Properties predicted by machine learning for real and hypothetical materials:

With ML-r2SCAN meta-GGA, we obtain for Al$_{65}$W$_{24}$Nb$_{11}$ amorphous alloy (remark: a learned potential made the glass; the modulus is about 15% above a fully relaxed glass's) a modulus of elasticity in tension of 156 GPa. With ML-r2SCAN+rVV10, we obtain for amorphous Sb76Ni24 oxide (remark: a learned potential made the glass) a modulus of elasticity in tension of 88 GPa. With ML-r2SCAN meta-GGA, we obtain for Zr$_{65}$La$_{11}$Ta$_{19}$Cu$_5$ amorphous alloy (remark: a learned potential made the glass; the modulus is about 15% above a fully relaxed glass's) a modulus of elasticity in tension of 59 GPa. Calculations on amorphous Si94Y6 oxynitride with 41% N with ML-r2SCAN+rVV10 (remark: a learned potential made the glass) yield a modulus of elasticity in tension of 138 GPa. With ML-r2SCAN+rVV10, we obtain for a-As$_{13}$Ge$_{22}$S$_{65}$ (remark: a learned potential made the glass) a modulus of elasticity in tension of 14 GPa. Calculations on amorphous 68.6ZrO$_2$–18.3Ta$_2$O$_5$–13HfO$_2$ (mol%) with ML-r2SCAN+rVV10 (remark: a learned potential made the glass) yield a modulus of elasticity in tension of 126 GPa. Calculations on amorphous 26.6Al$_2$O$_3$–39.2TiO$_2$–24.1GeO$_2$–10.1HfO$_2$ (mol%) with ML-r2SCAN+rVV10 (remark: a learned potential made the glass) yield a modulus of elasticity in tension of 125 GPa. With ML-r2SCAN+rVV10, we obtain for amorphous 33.9Na$_2$O–27.4Al$_2$O$_3$–21GeO$_2$–17.7SnO$_2$ (mol%) (remark: a learned potential made the glass) a modulus of elasticity in tension of 73 GPa. With ML-r2SCAN+rVV10, we obtain for amorphous Pb39As22Se39 (remark: a learned potential made the glass) a modulus of elasticity in tension of 24 GPa. With ML-r2SCAN+rVV10, we obtain for amorphous B43Ba33Si24 oxide (remark: a learned potential made the glass) a modulus of elasticity in tension of 45 GPa. With ML-r2SCAN+rVV10, we obtain for a-Al$_{0.67}$Si$_{0.22}$Sc$_{0.11}$O$_{0.644}$N$_{0.644}$ (remark: a learned potential made the glass) a modulus of elasticity in tension of 184 GPa. With ML-r2SCAN+rVV10, we obtain for a-Ta$_{25}$Sb$_{10}$Te$_{49}$Se$_{16}$ (remark: a learned potential made the glass) a modulus of elasticity in tension of 30 GPa. With ML-r2SCAN+rVV10, we obtain for amorphous La66Nb34 oxide (remark: a learned potential made the glass) a modulus of elasticity in tension of 79 GPa. With ML-r2SCAN+rVV10, we obtain for a-Al$_{0.5}$B$_{0.31}$Si$_{0.19}$O$_{0.354}$N$_{0.827}$ (remark: a learned potential made the glass) a modulus of elasticity in tension of 190 GPa. With ML-r2SCAN+rVV10, we obtain for amorphous Au56Cu44 oxide (remark: a learned potential made the glass) a modulus of elasticity in tension of 59 GPa. With ML-r2SCAN meta-GGA, we obtain for Fe$_{60}$Zr$_{25}$Co$_{11}$La$_4$ amorphous alloy (remark: a learned potential made the glass; the modulus is about 15% above a fully relaxed glass's) a modulus of elasticity in tension of 101 GPa. With ML-r2SCAN+rVV10, we obtain for amorphous Si52Y26Sr22 oxynitride with 17% N (remark: a learned potential made the glass) a modulus of elasticity in tension of 89 GPa. Calculations on a-C$_{63}$Si$_{37}$ (mass density 2.136 g cm⁻³) with ML-r2SCAN+rVV10 (remark: a learned potential made the glass) yield a modulus of elasticity in tension of 159 GPa. Calculations on a-Ge$_{41}$Sb$_{40}$Se$_{19}$ with ML-r2SCAN+rVV10 (remark: a learned potential made the glass) yield a modulus of elasticity in tension of 40 GPa. With ML-r2SCAN+rVV10, we obtain for amorphous 39.2Al$_2$O$_3$–46.2SiO$_2$–14.6P$_2$O$_5$ (mol%) (remark: a learned potential made the glass) a modulus of elasticity in tension of 83 GPa. With ML-r2SCAN+rVV10, we obtain for amorphous Te57Ge35As8 oxide (remark: a learned potential made the glass) a modulus of elasticity in tension of 50 GPa. With ML-r2SCAN+rVV10, we obtain for amorphous 35Nb$_2$O$_5$–31.7Ta$_2$O$_5$–33.3WO$_3$ (mol%) (remark: a learned potential made the glass) a modulus of elasticity in tension of 61 GPa. With ML-r2SCAN+rVV10, we obtain for a-Ge$_7$In$_6$Se$_{87}$ (remark: a learned potential made the glass) a modulus of elasticity in tension of 14 GPa. Calculations on amorphous 50.4La$_2$O$_3$–26.1SiO$_2$–13Sc$_2$O$_3$–10.4Al$_2$O$_3$ (mol%) with ML-r2SCAN+rVV10 (remark: a learned potential made the glass) yield a modulus of elasticity in tension of 88 GPa. Calculations on a-Ca$_9$Te$_{91}$ with ML-r2SCAN+rVV10 (remark: a learned potential made the glass) yield a modulus of elasticity in tension of 20 GPa. Calculations on amorphous W75Fe16B6Hf3 with ML-r2SCAN meta-GGA (remark: a learned potential made the glass; the modulus is about 15% above a fully relaxed glass's) yield a modulus of elasticity in tension of 211 GPa. Calculations on amorphous 74.2BaO–25.8Al$_2$O$_3$ (mol%) with ML-r2SCAN+rVV10 (remark: a learned potential made the glass) yield a modulus of elasticity in tension of 54 GPa. Calculations on amorphous 86.9B$_2$O$_3$–13.1MgO (mol%) with ML-r2SCAN+rVV10 (remark: a learned potential made the glass) yield a modulus of elasticity in tension of 38 GPa. Calculations on amorphous 78SiO$_2$–20.1Bi$_2$O$_3$–1.8B$_2$O$_3$ (mol%) with ML-r2SCAN+rVV10 (remark: a learned potential made the glass) yield a modulus of elasticity in tension of 54 GPa. With ML-r2SCAN+rVV10, we obtain for a-In$_{52}$Se$_{48}$ (remark: a learned potential made the glass) a modulus of elasticity in tension of 38 GPa. With ML-r2SCAN+rVV10, we obtain for amorphous 74.2ZrO$_2$–14.5Nb$_2$O$_5$–11.3Y$_2$O$_3$ (mol%) (remark: a learned potential made the glass) a modulus of elasticity in tension of 123 GPa. Calculations on Fe$_{60}$P$_{11}$B$_{11}$Ta$_{18}$ amorphous alloy with ML-r2SCAN meta-GGA (remark: a learned potential made the glass; the modulus is about 15% above a fully relaxed glass's) yield a modulus of elasticity in tension of 163 GPa.